Every entry in this file is a machine-learned estimate of what the listed functional would return, not a calculated or measured result. Some random noise has been added.

Evaluating the dopant segregation energy (best interface site relative to the semiconductor interior, negative if the interface is preferred) for the Hf2Pd/Si(100) interface with the Zn_i defect (remark: an idealized interface) with ML-predicted r2SCAN meta-GGA gives about -1.84 eV.
ML-predicted r2SCAN meta-GGA dopant segregation energy for interstitial Pt at the interface that Ge(110) forms with TiSi (FeB type) (remark: an idealized interface): -2.59 eV.
Going by ML-predicted r2SCAN meta-GGA, the segregation energy for an extra Mn atom between lattice sites sitting between the Ti2AlC film and the Ge(100) surface (remark: an idealized interface) should be -3.2 eV.
For one Ta atom adsorbed on the sheet immediately neighbouring substitutional N on the Se site in monolayer WSe2, the neutral-pair binding energy expected from ML-predicted HSE06 hybrid DFT is 1.4 eV.
